Neural-network predictions for known or invented materials (not simulated directly)

We ran ML-r2SCAN on non-crystalline 45.1Al2O3-31.9Ta2O5-23SiO2 (mol%) (remark: a learned potential made the glass) and found that its E_form is -3.02 eV per atom.
We ran ML-r2SCAN on non-crystalline 58.2SiO2-24.8La2O3-17Al2O3 (mol%) (remark: a learned potential made the glass) and found that its E_form is -3.29 eV per atom.
We ran ML-r2SCAN on non-crystalline 48.2GeO2-20.5Al2O3-21.7SrO-9.6MgO (mol%) (remark: a learned potential made the glass) and found that its E_form is -2.71 eV per atom.
We ran ML-r2SCAN on non-crystalline Si0.66Sr0.34O1.207N0.302 (remark: a learned potential made the glass) and found that its E_form is -2.67 eV per atom.
We ran ML-r2SCAN+D3 on non-crystalline As8S92 (remark: a learned potential made the glass) and found that its E_form is 0.01 eV per atom.
We ran ML-r2SCAN+D3 on non-crystalline Te29Sb10S61 (remark: a learned potential made the glass) and found that its E_form is 0.01 eV per atom.
We ran ML-r2SCAN on non-crystalline 36.4Y2O3-57.1SiO2-4.3Al2O3-2.1Sc2O3 (mol%) (remark: a learned potential made the glass) and found that its E_form is -3.42 eV per atom.
When non-crystalline Ge31Sb24S45 is calculated with ML-r2SCAN+D3 (remark: a learned potential made the glass), the E_form is -0.12 eV per atom.